Estimates, from a fitted model

Columns: ML-estimated forbidden gap [eV]; ML-estimated room-temperature thermal conductivity [W m⁻¹ K⁻¹]; ML-estimated high-frequency dielectric constant; ML-estimated atomic volume [Å³/atom]; ML-estimated Debye temperature [K]
SnAlNaS₄ | 2.9, 1.5, 4.3, 25.1, 224
HoNaSe₂ | 3.1, 2.7, 5.3, 25.3, 246
Li₀.₅Sn₀.₈Ge₀.₂Pb₁.₇₅S₄ | 1.7, 0.59, 8, 24.2, 201
InAs₀.₈₅S₀.₁₅ | 0.51, 5.6, 11, 27.6, 230
Ag₃As₀.₀₄Sb₀.₉₆S₃ | 1.9, 0.30, 8.0, 22.0, 127
K₂Ba₀.₉Sr₀.₁Ta₂O₇ | 3.7, 1.9, 3.9, 14.76, 398
CeSi₃BiSe₂O₇ | 2.6, 2.1, 3.8, 17.17, 323
Ba₂Sb₀.₃₆As₁.₆₄S₅ | 2.0, 0.69, 5.7, 27.2, 216
NaYbGeSe4 | 1.6, 1.0, 6.3, 26.0, 177
PCl₅ (phosphorus pentachloride) | 3.7, 1.2, 3.3, 28.0, 160
Sb0.19P0.81In (space group F-43m) | 0.9, 10, 11, 26.9, 269
Lu0.96Dy0.04AsO4 | 5.7, 8, 3.3, 12.67, 426
Na₀.₀₃Li₀.₉₇SbSe₂ | 0.72, 1.1, 13, 23.6, 206
SrMn₀.₄In₂Ge₄Ir₃.₆ | 0.20, 2.4, 21, 18.88, 269
KGaS2O8 | 6.6, 2.8, 2.6, 13.01, 388
Ca₂SiS₄ (calcium thiosilicate) | 3.7, 2.6, 4.3, 24.0, 346